Estimates, from a fitted model

ML-estimated energy gap [eV]:
HoBiW2O9: 3.27
SrCs2Cr2O8: 2.76
Rb2HAu2Cl9: 2.22
BaY2O4 [P21/c]: 5.20
CsK0.6Ag1.4TeS6: 2.13
Zn0.36Cd0.64Se: 1.99
KLuSe2: 3.28
Eu0.89Tm0.11PO4 [I41/amd]: 3.52
Rb3Al3Ge7Se20: 2.36
EuSnAg2S4: 1.87
Yb3TiFe3O11: 2.41
HoTlW2O8 [C2/c]: 3.73
Na3CdAs3Mg2: 1.00
Tb5P3Se3: 1.02
Ba6Tm2Sc0.1Ti3.9O17: 3.72
Zn3B2P4: 1.82
Ca2Mg2P2S: 2.12
BaSe0.05O0.95: 3.85
KHg4In5Se12: 1.47
Ba1.84Sr0.16LaSbO6: 4.19
ZnGa1.8Lu0.2Se4: 2.44
Ba2CO4: 5.52
K5Ga2N4Cl9: 4.31
Mg3Sb1.49Bi0.51: 0.36